- Ccce AuSn4(010) on I-42m Cu2HgSiTe4(001): ML-r²SCAN+rVV10 with HSE06 band edges (remark: this method failed a lab check) Schottky barrier to the conduction band 0.2 eV